Properties predicted by machine learning for known or invented materials (not first-principles results).

* Bi₂Fe₃Ga₂InO₁₂ in C2/c, no. 15: ML-DFT-HSE06 predicted VBM–CBM gap 3.19 eV
* non-crystalline NiZr (atomic ratio Ni:Zr = 89:11): ML-DFT-r2SCAN (remark: a learned potential made the glass) ΔE_form -0.07 eV/atom
* BaLaAlO4 in P212121, (011) surface, from the bulk band edges: ML-DFT-HSE06 ionization potential (IP) 5.51 eV
* Zr₃ScN (0 1 0) in P2₁/c, no. 14: ML-DFT-r2SCAN workfunction 3.23 eV
* Y₂AsP₂N₇ (1 0 1) in P4̄2₁m, no. 113: ML-DFT-r2SCAN ionization potential (IP) 5.05 eV
* PtCoB (1 1 3) in Fmmm, no. 69: ML-RPBE RPBE ΔE_ads(*N) -0.12 eV
* crystalline HfBaN₂ gate electrode on amorphous Al₂O₃, with 2 O/nm² at the interface: ML-DFT-r2SCAN (remark: a learned potential made the glass) W_sep (unrelaxed) 2.81 J m⁻²
* glassy SiB₀.₂₅C₁₁.₂₅ (ρ = 3.424 g/cm³): ML-DFT-r2SCAN (remark: a learned potential made the glass) low-frequency dielectric constant 11.5
* Mg₂SiS₄ in Pnma, no. 62: ML-r2SCAN and r2SCAN+rVV10 static dielectric constant ε0 8.6
* amorphous Zr65Nb25Si10 oxide: ML-r2SCAN+rVV10 (remark: a learned potential made the glass) ΔE_form -3.36 eV/atom
* cubic Cu(111) grown on rhombohedral Zr₃O(0001): ML-r2SCAN+rVV10 (remark: this method failed a lab check) separation work 3.94 J m⁻²
* In₀.₆₂₅Al₀.₃₇₅As₀.₃₁₂₅P₀.₆₈₇₅/Al₀.₈₇₅In₀.₁₂₅P heterojunction, coherently strained to (001)-oriented GaAs: ML-HSE06 with spin–orbit coupling (remark: this method failed a lab check) valence band step from In₀.₁₂₅Al₀.₈₇₅P to In₀.₆₂₅Al₀.₃₇₅As₀.₃₁₂₅P₀.₆₈₇₅ 0.45 eV
* Y₄GeS₄ in C2/m, no. 12, neutral Y vacancy (V_Y), Y-rich chemical potentials: ML-r2SCAN+rVV10 energy of formation 5.96 eV
* Ti₃N₄ (0 1 1) in Pnma, no. 62: ML-r2SCAN+D4 surface energy σ 1.61 J m⁻²
* orthorhombic PtSi(100) contact on tetragonal CdZnTe₂(100) [zincblende (110)]: ML-r2SCAN+rVV10 with HSE06 band edges (remark: this method failed a lab check) n-type Schottky barrier height 0.89 eV
* LaYB2O6 in P-1: ML-DFT-r2SCAN (remark: without LO-TO splitting) highest optical phonon frequency at Γ 1317 1/cm
* glassy CuBCH (atomic ratio Cu:B:C:H = 29:16:21:34, ρ = 1.959 g/cm³): ML-r2SCAN+rVV10 (remark: a learned potential made the glass) ΔE_form 0.21 eV/atom
* SnS₂ in P6₃mc, no. 186, In-for-Sn substitution (In_Sn): an ML model of the study of a defect (r2SCAN+rVV10, against HSE06's band edges) (remark: further charges may be stable) mid-gap defect formation energy in the most favourable chemical-potential limit 0.87 eV
* 2L-OS₂Br₂: ML-r2SCAN+rVV10 (remark: this method failed a lab check) interfacial work of separation 0.207 J m⁻²
* AgMnV2O7 in C2: ML-r2SCAN+U average electron effective mass 2.59 m0
* Ni₄CuS₈ in F4̄3m, no. 216: ML-DFT-r2SCAN modulus of elasticity in shear 37.3 GPa
* Zr6Cu5In in Immm: ML-DFT-r2SCAN formation energy per atom -0.15 eV/atom
* Ti2Co2InSb in I-42d: ML-DFT-r2SCAN average electron effective mass 2.40 m0
* PaTh₃C₄ in P4/mmm, no. 123: ML-DFT-r2SCAN predicted VBM–CBM gap 0.00 eV